Learned estimates of DFT results for possibly hypothetical materials (not calculations)

Compound & Method & Remark & Threshold voltage shift [V] \\
\hline
amorphous SiO2/HfO2 with an oxide layer of 50% Mo and 50% Yb & ML-DFT-r2SCAN & a learned potential made the glass; this method failed a lab check; the HfO2 is largely crystalline & -0.122 \\
amorphous SiO2/HfO2 with an oxide layer of 75% Ag and 25% Sr & ML-DFT-r2SCAN & a learned potential made the glass; this method failed a lab check; the HfO2 is largely crystalline & -1.058 \\
stack with a mixed oxide of strontium (75%) and barium (25%) between amorphous SiO2 and amorphous HfO2 & ML-DFT-r2SCAN & a learned potential made the glass; this method failed a lab check; the HfO2 is largely crystalline & -1.231 \\
amorphous SiO2/HfO2 with an oxide layer of 75% Zr and 25% W & ML-DFT-r2SCAN & a learned potential made the glass; this method failed a lab check; the HfO2 is largely crystalline & -0.124 \\
stack with a mixed oxide of titanium (75%) and polonium (25%) between amorphous SiO2 and amorphous HfO2 & ML-DFT-r2SCAN & a learned potential made the glass; this method failed a lab check; the HfO2 is largely crystalline & -0.568 \\
stack with a mixed oxide of barium (50%) and lutetium (50%) between amorphous SiO2 and amorphous HfO2 & ML-DFT-r2SCAN & a learned potential made the glass; this method failed a lab check; the HfO2 is largely crystalline & -0.869 \\
stack with a mixed oxide of barium (75%) and boron (25%) between amorphous SiO2 and amorphous HfO2 & ML-DFT-r2SCAN & a learned potential made the glass; this method failed a lab check; the HfO2 is largely crystalline & -1.221 \\
stack with a mixed oxide of tantalum (50%) and indium (50%) between amorphous SiO2 and amorphous HfO2 & ML-DFT-r2SCAN & a learned potential made the glass; this method failed a lab check; the HfO2 is largely crystalline & -0.124 \\